Machine-learning estimates, not calculations

With ML-estimated r2SCAN+rVV10, we obtain for hexagonal BN(0001) with a Pd2Si(0001) overlayer (remark: this method failed a lab check: work of separation) a work of separation of 0.52 J/m².
Calculations on P63mc MgTe(10-10) on R-3m KErTe2(0001) with ML-estimated r2SCAN+rVV10 yield a work of separation of 0.41 J/m².
Calculations on BeO(0001)A with a Ta3AlC2(0001) overlayer with ML-estimated r2SCAN+rVV10 (remark: this method failed a lab check: work of separation) yield a work of separation of 3.02 J/m².
Calculations on LiO(0001) with a Nb3Au(100) overlayer with ML-estimated r2SCAN+rVV10 (remark: this method failed a lab check: work of separation) yield a work of separation of 7.11 J/m².
With ML-estimated r2SCAN+rVV10, we obtain for Zn(0001) with a NiGe(101) overlayer a work of separation of 2.03 J/m².
With ML-estimated r2SCAN+rVV10, we obtain for Bi4Te3(10-14) with an AlSb(111)B overlayer a work of separation of 0.93 J/m².
With ML-estimated r2SCAN+rVV10, we obtain for Nb3Pt(110) with an YSi(010) overlayer a work of separation of 3.23 J/m².
With ML-estimated r2SCAN+rVV10, we obtain for TlInS2(0001) with a TiB2(0001) overlayer (remark: this method failed a lab check: work of separation) a work of separation of 1.08 J/m².
Calculations on GeS(100) with a BiCuS2(001) overlayer with ML-estimated r2SCAN+rVV10 yield a work of separation of 0.37 J/m².
With ML-estimated r2SCAN+rVV10, we obtain for La2TiO5(100) with a WO3(001) overlayer a work of separation of 1.53 J/m².
Calculations on Cu2WS4(001) with a Be(0001) overlayer with ML-estimated r2SCAN+rVV10 (remark: this method failed a lab check: work of separation) yield a work of separation of 0.23 J/m².
Calculations on I4/mmm Pa(110) on P-62m TaN(11-20) with ML-estimated r2SCAN+rVV10 yield a work of separation of 4.47 J/m².